crystal & theory & remark & E$_c$ − E$_F$ at the interface [eV] \\
\hline
ErAs on β-Ga2O3(100) & ML-r2SCAN with HSE06 band edges & this method failed a lab check; 4f levels left out & 0.30 \\
β-Ga$_2$O$_3$(100) contacted by Zr$_3$Ir & ML-r2SCAN with HSE06 band edges & this method failed a lab check & 0.11 \\
GaN(0001) contacted by Mo$_8$P$_5$ & ML-r2SCAN with HSE06 band edges & this method failed a lab check & 0.99 \\
3C-SiC(110) contacted by TiTe & ML-r2SCAN with HSE06 band edges & this method failed a lab check & 0.30 \\
ZrZn2 on GaAs(110) & ML-r2SCAN with HSE06 band edges & this method failed a lab check & 0.46 \\
GaN(000$\bar{1}$) contacted by Au$_2$Pb & ML-r2SCAN with HSE06 band edges & this method failed a lab check & 2.05 \\
3C-SiC(100) contacted by YPt$_2$ & ML-r2SCAN with HSE06 band edges & this method failed a lab check & 0.66 \\
TiZn3 on Si(110) & ML-r2SCAN with HSE06 band edges & this method failed a lab check & 0.34 \\